Approximate values from a learned model for possibly hypothetical materials (not first-principles results).

When Nb5Rh intermetallic (Cmmm) is calculated with ML-DFT-r2SCAN, the unscreened plasma frequency is 5.36 eV.

We ran ML-DFT-r2SCAN on Ni2Pt6Ga intermetallic (P42/mnm) and found that its unscreened plasma frequency is 4.23 eV.

When Ca2Cu3ZnGa4 intermetallic (P-4m2) is calculated with ML-DFT-r2SCAN, the unscreened plasma frequency is 6.13 eV.

When Zr6Rh5Al intermetallic (P21) is calculated with ML-DFT-r2SCAN, the unscreened plasma frequency is 2.33 eV.

When ScTiCo4Zn2 (P4/mmm) is calculated with ML-DFT-r2SCAN, the unscreened plasma frequency is 3.02 eV.

We ran ML-r²SCAN+rVV10 on TlScPo2 (R-3m) and found that its unscreened plasma frequency is 0.76 eV.

When the thulium hafnium silicide Tm2Hf2Si7 (Cmmm) is calculated with ML-DFT-r2SCAN, the unscreened plasma frequency is 3.53 eV.

When Th5Tl3 intermetallic (I4/mcm) is calculated with ML-DFT-r2SCAN, the unscreened plasma frequency is 2.48 eV.

When Y3Tc intermetallic (Pmmn) is calculated with ML-DFT-r2SCAN, the unscreened plasma frequency is 2.18 eV.

When Sr2PtMg3Pd4 intermetallic (P-4m2) is calculated with ML-DFT-r2SCAN, the unscreened plasma frequency is 3.83 eV.

When In3Cu2IrZr2Sc (Amm2) is calculated with ML-DFT-r2SCAN, the unscreened plasma frequency is 2.63 eV.

We ran ML-DFT-r2SCAN on PdCuSn intermetallic (I4mm) and found that its unscreened plasma frequency is 7.12 eV.

When Mg3Ga19Co8P2 (C2/m) is calculated with ML-DFT-r2SCAN, the unscreened plasma frequency is 2.56 eV.

We ran ML-r²SCAN+U on ordered Sr1.5Ca1.5LaScPtO9 (P3) and found that its unscreened plasma frequency is 0.67 eV.

We ran ML-DFT-r2SCAN on Hf2TiRu intermetallic (P4/mmm) and found that its unscreened plasma frequency is 3.34 eV.

When HfRh3Au2 (Cmmm) is calculated with ML-DFT-r2SCAN, the unscreened plasma frequency is 4.09 eV.